Estimates, from a fitted model

For each compound: ML-estimated volume per atom [Å³ per atom]; ML-estimated thermal conductivity [W/(m K)]; ML-estimated polycrystalline bulk modulus [GPa]; ML-estimated rigidity modulus [GPa]; ML-estimated Debye temperature [K]
O₇H₆CuP₄: 11.46 2.8 21.4 13.8 338
Sb10Se7S17: 25.4 1.5 21.1 13.4 186
Co₃H₈C₂Se₂O₁₀: 10.17 1.8 44.7 19.5 350
KGd(TeO3)2: 16.99 1.2 42.5 22.3 260
TlFeS₃: 22.5 1.7 29.3 15.5 197
MoTe₁.₉As₀.₁: 24.9 7.1 41.2 28.4 201
Ca3La2C5O15F2: 11.93 1.7 89 38.5 455
K₂FeH₂OF₅: 13.57 1.7 31.8 15.7 323
F₇H₇BrO₂: 10.48 0.8 13.3 6.9 242
Dy2Si2Pb2O9: 14.04 1.9 90 46.6 344
LiCuRhAs₂S₁₁: 20.4 2.4 38.8 21.0 297
K2V2P2NiO12: 13.43 2.1 53 33.5 427
Ti₂AlSb₂ (Pnma, No. 62): 19.67 4.6 94 56 323
Li₄H₆C₆I₅NO₂: 18.26 1.2 10.6 5.5 166
Na₂ScTb₅H₈O₁₄: 10.65 1.5 92 41.8 422
Rb2CdGaF7: 15.89 1.7 50 23.4 290
YH₅PCO₇: 10.53 1.6 40.1 17.4 387
Ba₂HIO: 26.4 1.4 30.0 15.8 172
Mo₃CuCl₇: 22.2 1.1 29.7 12.8 202
Sr2B5BrO9: 12.32 2.4 70 38.0 453
ZnGe₆ON₂Na₆Cl₂: 20.0 1.5 40.2 22.3 292
CaMg₄: 27.1 52 32.7 20.3 370
Sr₁₁Sc₃Cr₄P₃O₂₃: 13.75 1.8 114 66 458
KInAs1.8P0.2O7: 14.63 2.3 53 29.1 350
RuH₄Se₂O₁₀ (P2₁/c, No. 14): 11.53 2.2 26.2 16.2 304
K₂SbPWO₈: 15.99 1.2 34.2 18.7 263
K₃BaAg₇O₆: 19.41 0.8 47.2 16.9 201
CaB2Cl8: 25.8 1.3 13.0 6.4 199
La₁₁Cr₃C₁₈: 16.50 3.0 96 47.3 350
SrI₂O₈: 14.95 1.6 44.8 22.9 274
CaAl₂Si₃N₄O₄: 12.49 5.0 124 66 665
LiH₁₂N₄Te₂BrS₂: 13.42 1.1 15.8 8.1 232